Estimates, from a fitted model

Each compound, then its ML-estimated bandgap [electron volts]
MgBa3S4 (space group P63mc), 3.5
Cs2AgBi0.22Sb0.78Br6 (space group Fm-3m), 2.1
KRb2InCl6, 4.5
KAl0.71Te1.29O6, 3.3
InAs0.41Sb0.59, 0.11
MnTi2O6, 2.0
Ba2As0.96Sb1.04S5 (space group P21), 2.0
Ca2Zn4ZrNF13, 5.7
Cs2Se, 3.3
RbNaSbOF5, 4.7
K2Se3Au4, 2.0
BeBi6W2O12F8, 3.4
LiAl(SnSe3)2, 2.1
K2NaMg0.2Cu0.8F6, 3.2
CuNiC4N3.75O0.25, 2.7
KCuBr3, 1.8